KNa2YSi6O15 in Imma, N on O's site by ML-HSE06 hybrid DFT (remark: further charges may be stable) → acceptor ionization energy (0/1-) 2.82 eV
Cu2 Hf1 Se1 Te2 in C2/m, Al substitutional on Hf (AlHf) by ML-r2SCAN with HSE06 band edges (remark: further charges may be stable) → acceptor ionization energy (0/1-) 0.01 eV
ordered Zn0.75Cd0.25S in I-42m, Zn antisite on the S site (ZnS) by ML-DD-RSH-CAM (remark: further charges may be stable) → acceptor ionization energy (0/1-) 3.31 eV
Bi4 Cu3 La3 in I-43d, Hf substitutional on Bi (HfBi) by ML-HSE06 hybrid DFT (remark: further charges may be stable) → acceptor ionization energy (0/1-) 0.22 eV
Ag2CdSiTe4 in I-4, Ag vacancy by ML-DD-RSH-CAM (remark: further charges may be stable) → acceptor ionization energy (0/1-) 0.03 eV
AgAsTeO6 in P-31c, N on O's site by ML-DD-RSH-CAM (remark: further charges may be stable) → acceptor ionization energy (0/1-) 2.17 eV
F3 Mg2 O6 S2 Y1 in Pbcn, O monovacancy (VO) by ML-HSE06 hybrid DFT (remark: further charges may be stable) → acceptor ionization energy (0/1-) 5.47 eV
Co1 O24 Sc3 W4 Y4 in P1, Ga substitutional on Y (GaY) by ML-HSE06 hybrid DFT (remark: further charges may be stable) → acceptor ionization energy (0/1-) 3.27 eV
copper barium tin sulfide in P3121, Ga substitutional on Sn (GaSn) by ML-r2SCAN with HSE06 band edges (remark: further charges may be stable) → acceptor ionization energy (0/1-) 0.10 eV
Ba1 Ge1 O8 P2 in C2/m, Al substitutional on Ge (AlGe) by ML-HSE06 hybrid DFT (remark: further charges may be stable) → acceptor ionization energy (0/1-) 0.68 eV
Ba2 O6 Sb1 Y1 in Fm-3m, Pm substitutional on Ba (PmBa) by ML-r2SCAN with HSE06 band edges (remark: further charges may be stable; 4f levels left out) → acceptor ionization energy (0/1-) 4.49 eV
Bi1 Rh1 S1 in P213, N substitutional on S (NS) by ML-r2SCAN with HSE06 band edges (remark: further charges may be stable) → acceptor ionization energy (0/1-) 0.50 eV
orthorhombic perovskite calcium hafnium sulfide, Al substitutional on Hf (AlHf) by ML-HSE06 hybrid DFT (remark: further charges may be stable) → acceptor ionization energy (0/1-) 0.22 eV
Al1 Cu1 S4 Zn2 in I-42m, F substitutional on S (FS) by ML-r2SCAN with HSE06 band edges (remark: further charges may be stable) → acceptor ionization energy (0/1-) 2.22 eV
O8 Rh1 Sr4 Ta1 in Cmmm, As substitutional on O (AsO) by ML-r2SCAN with HSE06 band edges (remark: further charges may be stable) → acceptor ionization energy (0/1-) 1.47 eV
Ag2 Al2 Se1 Te3 in C2, Cr substitutional on Al (CrAl) by ML-HSE06 hybrid DFT (remark: further charges may be stable) → acceptor ionization energy (0/1-) 0.78 eV
Cu2ZnSiSe2S2 in C2, As on Si's site by ML-r2SCAN with HSE06 band edges (remark: further charges may be stable) → acceptor ionization energy (0/1-) 1.36 eV
Mo1 O7 Si1 Zn2 in P21, Mo antisite on the Si site (MoSi) by ML-r2SCAN with HSE06 band edges (remark: further charges may be stable) → acceptor ionization energy (0/1-) 4.36 eV
Ca2 O3 Zn1 in Cmc21, Er substitutional on Ca (ErCa) by ML-r2SCAN with HSE06 band edges (remark: further charges may be stable; 4f levels left out) → acceptor ionization energy (0/1-) 4.03 eV
F8 Mg1 Sr1 Zn2 in Cmmm, O substitutional on F (OF) by ML-HSE06 hybrid DFT (remark: further charges may be stable) → acceptor ionization energy (0/1-) 3.25 eV
Zn2SeS in Cm, Se on Zn's site by ML-DD-RSH-CAM (remark: further charges may be stable) → acceptor ionization energy (0/1-) 2.31 eV
Be2 F1 N1 O2 Si1 in P21/m, N self-interstitial (N_i) by ML-r2SCAN+rVV10 with HSE06 band edges (remark: further charges may be stable) → acceptor ionization energy (0/1-) 3.20 eV
Ag1 Ga2 Li1 S4 in I-4, Cd substitutional on Ag (CdAg) by ML-r2SCAN with HSE06 band edges (remark: further charges may be stable) → acceptor ionization energy (0/1-) 2.95 eV
cesium auride in Pm-3m, Au self-interstitial (Au_i) by ML-HSE06 hybrid DFT (remark: further charges may be stable) → acceptor ionization energy (0/1-) 1.13 eV
Ce1 Pu3 S8 Tl4 in R-3m, Fe substitutional on Pu (FePu) by ML-r2SCAN+rVV10 with HSE06 band edges (remark: further charges may be stable) → acceptor ionization energy (0/1-) 1.05 eV
SrZnPF in P4/nmm, Fe on Zn's site by ML-r2SCAN with HSE06 band edges (remark: further charges may be stable) → acceptor ionization energy (0/1-) 1.44 eV
magnesium metavanadate in P-1, Si substitutional on vanadium (Si_V) by ML-HSE06 hybrid DFT (remark: further charges may be stable) → acceptor ionization energy (0/1-) 1.70 eV
ordered ZnTe0.5Se0.5 in Cm, As substitutional on Te (AsTe) by ML-HSE06 hybrid DFT (remark: further charges may be stable) → acceptor ionization energy (0/1-) 0.12 eV
cubic dysprosia, C substitutional on O (CO) by ML-DD-RSH-CAM (remark: further charges may be stable; 4f levels left out) → acceptor ionization energy (0/1-) 4.46 eV
Sc4BN5 in P21, Zn on Sc's site by ML-DD-RSH-CAM (remark: further charges may be stable) → acceptor ionization energy (0/1-) 0.20 eV
Br1 Ga1 Te1 in Pnnm, Br monovacancy (VBr) by ML-HSE06 hybrid DFT (remark: further charges may be stable) → acceptor ionization energy (0/1-) 1.60 eV